Within ML-r2SCAN, Mg2RuGe [Amm2, No. 38] is found to have an interband contribution to ε2 at 5 eV of 8.43. Within ML-r2SCAN+rVV10, CsNbTe3 [Fddd, No. 70] is found to have an interband contribution to ε2 at 5 eV of 7.17. Within ML-r2SCAN, ordered Zr6Mo0.25W0.75Rh5 [Pmc21, No. 26] is found to have an interband contribution to ε2 at 5 eV of 12.9. Cr6CN5 [C2/m, No. 12] was studied in ML-r2SCAN, where its interband contribution to ε2 at 5 eV equals 10.0. MgIr2In4 [R-3m] was studied in ML-r2SCAN, where its interband contribution to ε2 at 5 eV equals 5.65. Within ML-r2SCAN, CaRhGa5 [P4/mmm, No. 123] is found to have an interband contribution to ε2 at 5 eV of 6.86. Ta5NbV4 [P4/nmm] was studied in ML-r2SCAN, where its interband contribution to ε2 at 5 eV equals 14.8. Within ML-r2SCAN, Ta12LaTc3 [Pmmm] is found to have an interband contribution to ε2 at 5 eV of 13.4.